Note: every value here is a machine-learned estimate of the named method's result; none was calculated or measured. Some random noise has been added.

The entry for the F interstitial added to a dopant-vacancy complex of composition C3V in silicon records the ML-HSE06 hybrid DFT interstitial binding energy (relative to the existing neutral cluster and a distant neutral interstitial, positive if bound) as 3.49 eV.
ML-HSE06 hybrid DFT predicts the interstitial trapping energy (energy before capture minus energy after, neutral charge states throughout) for the complex formed when an interstitial Zn atom joins a cluster of two In substituted next to a vacancy in Si to be 3.4 eV.
The ML-HSE06 hybrid DFT prediction for the neutral-interstitial binding energy of the defect in diamond cubic Si (Fd-3m) made by adding the Sc_i defect to a vacant site bordered by one In in substitutional positions is about 2.7 eV.
Within the ML-HSE06 hybrid DFT approximation, the Eb for neutral defects (energy cost of separating the pair) for the Co–Ca complex (Co_i–Ca_Ge) in zincblende Si0.5Ge0.5 (F-43m, chemically ordered alloy) takes the value 2.5 eV.
For a system consisting of a single S4V defect in α-germanium after capturing the Cr_i defect, the ML-HSE06 hybrid DFT trap binding energy (last interstitial only, all species neutral, positive if trapped) is 1.90 eV.
Here the trapping energy (energy released when the neutral cluster binds one more neutral interstitial) for a monovacancy with two Be substituted in its first shell in diamond cubic Si (Fd-3m) with Mn at an interstitial site attached is given by ML-HSE06 hybrid DFT as 2.2 eV.
Property: cumulative binding energy; system: a vacancy with one N and one Al on neighbouring lattice sites in diamond cubic Si (Fd-3m) (remark: all defects neutral); ML-HSE06 hybrid DFT value: 3.8 eV.
